# Properties predicted by machine learning for known or invented materials (not first-principles results)

Calculations on a dilute Se impurity in Pt in Fm$\bar{3}$m, no. 225 with ML-r2SCAN yield an enthalpy of dissolution of the solute from its elemental form of 1.38 eV.